ML estimates for known or invented materials (not first-principles results).

crystal, functional, remark, ideal work of separation [J/m²]
Pb (001) deposited on MgF2 (110), ML-r2SCAN+rVV10, this method failed a lab check, 0.33
Ru (0001) deposited on Li2SiO3 (100), ML-r2SCAN+rVV10, this method failed a lab check, 0.61
Al (001) deposited on W-terminated W2B (001), ML-r2SCAN+rVV10, this method failed a lab check, 4.29
Nb (110) deposited on Sc2O3 (110), ML-r2SCAN+rVV10, this method failed a lab check, 1.69
Pd (111) deposited on Ga-terminated Ti2GaC (0001), ML-r2SCAN+rVV10, this method failed a lab check, 4.15
Ni (001) deposited on Ta2O5 (111), ML-r2SCAN+rVV10, this method failed a lab check, 1.49
Ru (0001) deposited on Al-terminated Ta2AlC (0001), ML-r2SCAN+rVV10, this method failed a lab check, 4.93
Al3Sc (111) deposited on ThO2 (110), ML-r2SCAN+rVV10, this method failed a lab check, 1.14
Sn (100) deposited on PtCoO2 (11−20), ML-r2SCAN+rVV10, this method failed a lab check, 1.75
V (110) deposited on Zr-terminated ZrB2 (0001), ML-r2SCAN+rVV10, this method failed a lab check, 4.47
Mo (110) deposited on MoSi2 (110), ML-r2SCAN+rVV10, this method failed a lab check, 4.92
Ir (111) deposited on CoO-terminated PtCoO2 (01−11), ML-r2SCAN+rVV10, this method failed a lab check, 2.62
NiAl(110) on CaMoO4(001) (scheelite structure), ML-r2SCAN+rVV10, this method failed a lab check, 0.63
Zn(0001) on V2C(111) (ζ-Fe2N structure), ML-r2SCAN+rVV10, this method failed a lab check, 2.70
Cd (0001) deposited on HfC (110), ML-r2SCAN+rVV10, this method failed a lab check, 2.47
Ga (010) deposited on Ta-terminated Ta2N (0001), ML-r2SCAN+rVV10, this method failed a lab check, 3.89
Ta (110) deposited on CaO (110), ML-r2SCAN+rVV10, this method failed a lab check, 2.14
W (110) deposited on ReB2 (10−10), ML-r2SCAN+rVV10, this method failed a lab check, 5.77
Y (0001) deposited on SrVO3 (110), ML-r2SCAN+rVV10, this method failed a lab check, 3.18
W (110) deposited on ReB2 (11−20), ML-r2SCAN+rVV10, this method failed a lab check, 5.91
Pd(111) on TaN-ended TaN(11−21) (ε-TaN structure), ML-r2SCAN+rVV10, this method failed a lab check, 3.58
Li (110) deposited on baddeleyite-structured ZrO2 (−111), ML-r2SCAN+rVV10, this method failed a lab check, 1.30
Ru(0001) on Ti-ended Ti5Si3(0001) (Mn5Si3 structure), ML-r2SCAN+rVV10, this method failed a lab check, 4.52
CoAl (110) deposited on rock salt-structured TaN (110), ML-r2SCAN+rVV10, this method failed a lab check, 3.75